Values estimated by a neural network.

amorphous Hf0.58W0.1B0.32 alloy | ML-r2SCAN (remark: a learned potential made the glass) | formation energy E_f -0.22 eV atom⁻¹
a-Zn0.63Ti0.37O1.37 | ML-r²SCAN+rVV10 (remark: a learned potential made the glass) | formation energy E_f -2.38 eV atom⁻¹
amorphous In61Zn21S18 oxide | ML-r²SCAN+rVV10 (remark: a learned potential made the glass) | formation energy E_f -1.85 eV atom⁻¹
a-Ga0.21Se0.68S0.11 | ML-r²SCAN+rVV10 (remark: a learned potential made the glass) | formation energy E_f -0.25 eV atom⁻¹
a-Hf0.73Si0.15Nb0.12O2.06 | ML-r²SCAN+rVV10 (remark: a learned potential made the glass) | formation energy E_f -3.48 eV atom⁻¹
a-Ta0.73Al0.27O2.23 | ML-r²SCAN+rVV10 (remark: a learned potential made the glass) | formation energy E_f -3.06 eV atom⁻¹
amorphous silicon-carbon-hydrogen (5 at.% Si, 84 at.% C and 11 at.% H, mass density 2.163 g cm⁻³) | ML-r²SCAN+rVV10 (remark: a learned potential made the glass) | formation energy E_f 0.47 eV atom⁻¹
a-Al0.53Ta0.35Hf0.12O1.91 | ML-r²SCAN+rVV10 (remark: a learned potential made the glass) | formation energy E_f -3.20 eV atom⁻¹
amorphous zirconium phosphorus oxynitride (P/(Zr+P) = 0.05, N/(N+O) = 0.27) | ML-r²SCAN+rVV10 (remark: a learned potential made the glass) | formation energy E_f -3.04 eV atom⁻¹
amorphous Ni66Hf29Si5 oxynitride with 50% N | ML-r²SCAN+rVV10 (remark: a learned potential made the glass) | formation energy E_f -1.51 eV atom⁻¹
amorphous Si51B49 oxynitride with 52% N | ML-r²SCAN+rVV10 (remark: a learned potential made the glass) | formation energy E_f -1.75 eV atom⁻¹
a-ZnInOx (Zn:In = 85:15) | ML-r²SCAN+rVV10 (remark: a learned potential made the glass) | formation energy E_f -1.56 eV atom⁻¹
amorphous Ti27As14In10Te49 | ML-r²SCAN+rVV10 (remark: a learned potential made the glass) | formation energy E_f -0.38 eV atom⁻¹
a-Hf0.8Pb0.14Si0.06O1.86 | ML-r²SCAN+rVV10 (remark: a learned potential made the glass) | formation energy E_f -3.43 eV atom⁻¹
amorphous As21Sn6S73 | ML-r²SCAN+rVV10 (remark: a learned potential made the glass) | formation energy E_f -0.05 eV atom⁻¹
a-Hf0.46Ga0.39Sn0.15O1.8 | ML-r²SCAN+rVV10 (remark: a learned potential made the glass) | formation energy E_f -2.79 eV atom⁻¹
amorphous Ta0.62Mo0.23Y0.15 alloy (mass density 2.170 g cm⁻³) | ML-r²SCAN+rVV10 (remark: a learned potential made the glass) | formation energy E_f 0.35 eV atom⁻¹
amorphous Ta52Ni32Zr16 oxide | ML-r²SCAN+rVV10 (remark: a learned potential made the glass) | formation energy E_f -2.88 eV atom⁻¹
amorphous silicon hafnium germanium oxynitride (Hf/(Si+Hf+Ge) = 0.16, Ge/(Si+Hf+Ge) = 0.11, N/(N+O) = 0.05) | ML-r²SCAN+rVV10 (remark: a learned potential made the glass) | formation energy E_f -2.82 eV atom⁻¹
a-Ba0.84Bi0.16O1.08 | ML-r²SCAN+rVV10 (remark: a learned potential made the glass) | formation energy E_f -2.51 eV atom⁻¹
a-Zr0.72Si0.18La0.07Hf0.03O1.96 | ML-r²SCAN+rVV10 (remark: a learned potential made the glass) | formation energy E_f -3.56 eV atom⁻¹
a-In0.06Ta0.03Se0.91 | ML-r²SCAN+rVV10 (remark: a learned potential made the glass) | formation energy E_f -0.04 eV atom⁻¹
a-Zn0.9Ta0.1O1.15 | ML-r²SCAN+rVV10 (remark: a learned potential made the glass) | formation energy E_f -1.80 eV atom⁻¹
amorphous silicon boron aluminum oxynitride (B/(Si+B+Al) = 0.13, Al/(Si+B+Al) = 0.03, N/(N+O) = 0.56) | ML-r²SCAN+rVV10 (remark: a learned potential made the glass) | formation energy E_f -1.76 eV atom⁻¹
a-P0.42Si0.33La0.25O2.08 | ML-r²SCAN+rVV10 (remark: a learned potential made the glass) | formation energy E_f -2.96 eV atom⁻¹
amorphous Hf63Zn27Si10 oxide | ML-r²SCAN+rVV10 (remark: a learned potential made the glass) | formation energy E_f -3.21 eV atom⁻¹
amorphous Fe0.72Zr0.15P0.13 alloy | ML-r2SCAN (remark: a learned potential made the glass) | formation energy E_f -0.16 eV atom⁻¹
amorphous B68Ni32 oxynitride with 23% N | ML-r²SCAN+rVV10 (remark: a learned potential made the glass) | formation energy E_f -1.85 eV atom⁻¹
amorphous Ga35As17Ge12S36 | ML-r²SCAN+rVV10 (remark: a learned potential made the glass) | formation energy E_f -0.39 eV atom⁻¹
amorphous Si73Na27 oxide | ML-r²SCAN+rVV10 (remark: a learned potential made the glass) | formation energy E_f -2.85 eV atom⁻¹
amorphous boron hafnium titanium oxynitride (Hf/(B+Hf+Ti) = 0.37, Ti/(B+Hf+Ti) = 0.11, N/(N+O) = 0.55) | ML-r²SCAN+rVV10 (remark: a learned potential made the glass) | formation energy E_f -2.05 eV atom⁻¹
amorphous Ba72Si28 oxide | ML-r²SCAN+rVV10 (remark: a learned potential made the glass) | formation energy E_f -3.13 eV atom⁻¹